Learned estimates of DFT results for real and hypothetical materials (not calculations):

When an amorphous SiO2/HfO2 stack with an oxide layer whose cations are 75% tin and 25% barium is calculated with ML-r2SCAN meta-GGA (remark: a learned potential made the glass; this method failed a lab check; the HfO2 is largely crystalline), the threshold voltage shift is -0.442 V.
When an amorphous SiO2/HfO2 stack with an oxide layer whose cations are 50% lutetium and 50% vanadium is calculated with ML-r2SCAN meta-GGA (remark: a learned potential made the glass; this method failed a lab check; the HfO2 is largely crystalline), the threshold voltage shift is -0.120 V.